cubic barium magnesium molybdenum nitride BaMg2MoN4 (P-43m, no. 215) / ML-r²SCAN + spin-orbit coupling / valence-band spin-splitting strength α_v 0.0807 eV Å
monoclinic LuB3O6 (Cc, no. 9) / ML-r2SCAN / hole density-of-states effective mass 5.1 mₑ
rhombohedral gallium potassium ruthenium chloride GaK2RuCl6 (R3, no. 146) / ML-r²SCAN+rVV10 / E_coh 3.44 eV atom⁻¹
rhombohedral Sb2SeS2 (R3m, no. 160) / ML-r²SCAN+rVV10 and r²SCAN / electron Fröhlich coupling constant 0.82